Machine-learning estimates for materials that may not exist

[ML-r²SCAN] Pt18Ru9AgSc6Mg2 (#99): hydrostatic bulk modulus = 212 GPa